Machine-learning estimates for known or invented materials (not simulated directly):

When a neutral O vacancy in C4H10N2O10Zn (space group C2/c) (O-rich) is calculated with ML-HSE06, the defect formation enthalpy ΔHf is 1.76 eV.
When a neutral oxygen vacancy defect in Mg30NiCrO32 (space group P4/mmm, no. 123) (in the oxygen-rich limit) is calculated with ML-r²SCAN+U, the defect formation enthalpy ΔHf is 6.34 eV.
When a neutral oxygen vacancy defect in Sn2Co2O5 (space group Pbam, no. 55) (in the oxygen-rich limit) is calculated with ML-r2SCAN, the defect formation enthalpy ΔHf is 3.42 eV.
We ran ML-r2SCAN on a neutral aluminum vacancy defect in BaCd2AlO4F (space group I4/mcm, no. 140) (in the aluminum-rich limit) and found that its defect formation enthalpy ΔHf is 11.76 eV.
When a neutral oxygen vacancy defect in AlNbO4 (space group C2/m, no. 12) (in the oxygen-rich limit) is calculated with ML-r2SCAN, the defect formation enthalpy ΔHf is 6.10 eV.
When a neutral gold vacancy defect in KAuC (space group Cmcm, no. 63) (in the gold-rich limit) is calculated with ML-r2SCAN, the defect formation enthalpy ΔHf is 1.52 eV.
We ran ML-r2SCAN on a neutral Hf vacancy in HfZr2V2Zn7Co (space group R3m) (Hf-rich) and found that its defect formation enthalpy ΔHf is 2.68 eV.
We ran ML-r2SCAN on a neutral germanium vacancy defect in YAlGeO5 (space group Pbam, no. 55) (in the germanium-rich limit) and found that its defect formation enthalpy ΔHf is 10.34 eV.